Machine-learning estimates for known or invented materials.

Zn5Au4 in I4/mmm; ML-r2SCAN; hyperbolic window width: 0.00 eV
LaNi2AsP in Cmcm; ML-r2SCAN; hyperbolic window width: 0.00 eV
TiVMo2 in Amm2; ML-r2SCAN; hyperbolic window width: 0.00 eV
SrAl2SiP in I4mm; ML-r2SCAN; hyperbolic window width: 0.18 eV